ML estimates for materials that may not exist (not simulated directly):

With ML-r2SCAN+rVV10 with HSE06 band edges, we obtain for the Ag(001)/GaN(10−10) (wurtzite type) interface an n-type Schottky barrier of 1.41 eV.